{"compound": "crystalline Hf3AlC4/a-Al2O3 gate stack", "method": "ML-r2SCAN meta-GGA", "remark": "a learned potential made the glass", "unrelaxed work of separation [J/m²]": 3.04}
{"compound": "YSi2", "space_group": "I41/amd", "system": "(112) surface", "method": "ML-DFT (PBEsol)", "surface energy [J/m2]": 0.75}
{"compound": "MnCuGa", "space_group": "P3m1, No. 156", "method": "ML-r2SCAN, quasi-harmonic to first order", "mean linear thermal expansion at 300 K by r2SCAN [10⁻⁶/K]": 19.3}
{"compound": "Na(110) on KTaO3(110) (cubic perovskite structure)", "method": "ML-r2SCAN+rVV10 with HSE06 band edges", "electron barrier [eV]": -0.72}